Estimates for ideal, clean interfaces

| Crystal | Functional | Remark | Work of separation W_sep [J/m^2] |
|---|---|---|---|
| rhombohedral MgPdF6(01-12)/monoclinic LuNbO4(010) interface | ML-predicted r2SCAN+rVV10 | - | 0.8 |
| hexagonal MnSb(10-10)/orthorhombic IrSi(101) interface | ML-predicted r2SCAN+rVV10 | - | 2 |
| R32 Ni3S2(10-11) on Pm-3m Sc3InN(100) | ML-predicted r2SCAN+rVV10 | - | 2.5 |
| P6/mmm TiB2(0001) on Pbca HfO2(010) | ML-predicted r2SCAN+rVV10 | this method failed a lab check: work of separation | 3.5 |
| tetragonal CuAl2(101)/orthorhombic V2B3(010) interface | ML-predicted r2SCAN+rVV10 | - | 3.9 |
| hexagonal Nb2GaC(0001)/monoclinic Pt3Si(110) interface | ML-predicted r2SCAN+rVV10 | - | 5.3 |
| kagome CoSn(20-21)/cubic NbN(100) interface | ML-predicted r2SCAN+rVV10 | - | 2 |
| Al(111)/Si-terminated La2SiO5(010) stack | ML-predicted r2SCAN+rVV10 | this method failed a lab check: a work of adhesion's change between two substrates | 1 |
| α-Al(100)/CsCl-type TmTl(110) interface | ML-predicted r2SCAN+rVV10 | - | 1.9 |
| R-3m RbPrSe2(10-11) on R-3m KPrS2(10-14) | ML-predicted r2SCAN+rVV10 | - | 0.4 |
| bcc Li(110)/cubic NdSe(100) interface | ML-predicted r2SCAN+rVV10 | - | 0.9 |
| cubic Laves phase HfMo2(110)/cubic LaPt2(100) interface | ML-predicted r2SCAN+rVV10 | - | 3.7 |
| tetragonal Ti3Ge(110)/monoclinic ZnWO4(010) interface | ML-predicted r2SCAN+rVV10 | this method failed a lab check: work of separation | 2.2 |
| monoclinic CoGe(110)/tetragonal CuAl2(110) interface | ML-predicted r2SCAN+rVV10 | - | 3.3 |
| monoclinic Pd5B2(201)/rhombohedral Ni3C(01-12) interface | ML-predicted r2SCAN+rVV10 | - | 4.1 |
| tetragonal Sn(100)/tetragonal AgInSe2(110) interface | ML-predicted r2SCAN+rVV10 | this method failed a lab check: work of separation | 0.6 |
| α-Al(100)/tetragonal Ti4O5(001) interface | ML-predicted r2SCAN+rVV10 | - | 1.6 |
| cubic Laves phase YPt2(111)/monoclinic NbTe2(20-1) interface | ML-predicted r2SCAN+rVV10 | - | 1.8 |
| B2 VTc(100)/CsCl-type TmTl(100) interface | ML-predicted r2SCAN+rVV10 | - | 3.4 |
| Sb(0001) on HfSi(111) (FeB structure) | ML-predicted r2SCAN+rVV10 | this method has passed no lab check, and failed one on pairs that react | 1.1 |
| bcc Na(100)/trigonal MgI2(0001) interface | ML-predicted r2SCAN+rVV10 | this method failed a lab check: work of separation | 0.2 |
| Fm-3m MgO(100) on Fm-3m TmN(100) | ML-predicted r2SCAN+rVV10 | - | 0.6 |
| orthorhombic Ir2Si(001)/tetragonal ZnGeP2(110) interface | ML-predicted r2SCAN+rVV10 | this method failed a lab check: work of separation | 2.8 |
| NaTl-type LiGa(100)/tetragonal CoSn2(101) interface | ML-predicted r2SCAN+rVV10 | - | 1.3 |
| trigonal TiSe2(0001)/half-Heusler ZrCoBi(100) interface | ML-predicted r2SCAN+rVV10 | this method failed a lab check: work of separation | 1.4 |
| tetragonal Y2BiO2(101)/β-Ta2N(11-2-1) interface | ML-predicted r2SCAN+rVV10 | - | 1.8 |
| CuAu(101)/NiSi(210) stack | ML-predicted r2SCAN+rVV10 | this method has passed no lab check, and failed one on pairs that react | 2.6 |
| NiAs-type RhTe(10-10)/tetragonal TaO2(101) interface | ML-predicted r2SCAN+rVV10 | - | 0.7 |
| P63/mmc ScTe(10-10) on Im-3m Mo(110) | ML-predicted r2SCAN+rVV10 | - | 1.5 |
| cubic Ni3Ge(100)/orthorhombic CaTi2O4(001) interface | ML-predicted r2SCAN+rVV10 | - | 2.6 |
| monoclinic BiO2(100)/cubic ZnS(100) interface | ML-predicted r2SCAN+rVV10 | - | 1.4 |
| hexagonal MoS2(0001)/trigonal Ge2Sb2Te5(0001) interface | ML-predicted r2SCAN+rVV10 | - | 0.3 |